Machine-learning estimates, not calculations

Q: What does surrogate HSE06 give for Te at an O site beside Mg substituting for Hf in HfO2 (Pca21)?
A: The fixed-charge binding energy for Mg_Hf(-2) + Te_O(-2) → Mg_Hf–Te_O(-4) is 0.09 eV.